Values estimated by a neural network (not first-principles results).

Zn in Pt at 800 K | ML-r²SCAN | grain boundary segregation free energy: 0.02 eV
Al(Pt) alloy at 700 K | ML-r²SCAN | grain boundary segregation free energy: -0.56 eV
Ni(I) alloy at 450 K | ML-r²SCAN | grain boundary segregation free energy: -1.35 eV
Ag(Li) alloy at 850 K | ML-r²SCAN | grain boundary segregation free energy: -0.08 eV
Ag(Ga) alloy at 700 K | ML-r²SCAN | grain boundary segregation free energy: -0.19 eV
F in Ti at 600 K | ML-r²SCAN | grain boundary segregation free energy: -0.17 eV
Al(P) alloy at 900 K | ML-r²SCAN | grain boundary segregation free energy: -0.56 eV
H in Rh at 450 K | ML-r²SCAN | grain boundary segregation free energy: -0.40 eV
Cu(Li) alloy at 650 K | ML-r²SCAN | grain boundary segregation free energy: -0.24 eV
Bi in Ag at 700 K | ML-r²SCAN | grain boundary segregation free energy: -0.32 eV
Bi in Ag at 750 K | ML-r²SCAN | grain boundary segregation free energy: -0.31 eV
Mo(B) alloy at 650 K | ML-r²SCAN | grain boundary segregation free energy: -2.94 eV
Pd in W at 700 K | ML-r²SCAN | grain boundary segregation free energy: -1.49 eV
Cl in Al at 700 K | ML-r²SCAN | grain boundary segregation free energy: -1.40 eV
Ag(Li) alloy at 900 K | ML-r²SCAN | grain boundary segregation free energy: -0.08 eV
Ca in Ir at 650 K | ML-r²SCAN | grain boundary segregation free energy: -1.49 eV
I in Pt at 750 K | ML-r²SCAN | grain boundary segregation free energy: -0.99 eV
Ru(Pd) alloy at 900 K | ML-r²SCAN | grain boundary segregation free energy: -0.37 eV
Cd in Ti at 750 K | ML-r²SCAN | grain boundary segregation free energy: -0.26 eV
Mo(Cd) alloy at 800 K | ML-r²SCAN | grain boundary segregation free energy: -0.98 eV
O in Ir at 500 K | ML-r²SCAN | grain boundary segregation free energy: -1.43 eV
Mo(Cl) alloy at 450 K | ML-r²SCAN | grain boundary segregation free energy: -2.27 eV
P impurity in HCP Co at T = 500 K | ML-r²SCAN | grain boundary segregation free energy: -0.82 eV
Mo(F) alloy at 550 K | ML-r²SCAN | grain boundary segregation free energy: -2.70 eV
Hg in Cu at 550 K | ML-r²SCAN | grain boundary segregation free energy: -0.53 eV
Ir(As) alloy at 700 K | ML-r²SCAN | grain boundary segregation free energy: -1.11 eV
Pd(Al) alloy at 550 K | ML-r²SCAN | grain boundary segregation free energy: -0.17 eV
Rh(Sb) alloy at 550 K | ML-r²SCAN | grain boundary segregation free energy: -0.68 eV
Sb impurity in HCP Co at T = 550 K | ML-r²SCAN | grain boundary segregation free energy: -0.60 eV
Cu(Tl) alloy at 850 K | ML-r²SCAN | grain boundary segregation free energy: -0.72 eV
As in Ni at 450 K | ML-r²SCAN | grain boundary segregation free energy: -0.66 eV